YSb (P4/mmm), (112) surface by ML-BEEF-vdW, on RPBE's structures -> E_ads(O) from BEEF-vdW -1.5 eV
(12-1)-oriented AgK7Si4O12 surface (Pm, no. 6) by ML-RPBE -> ΔE_S (RPBE) 0.1 eV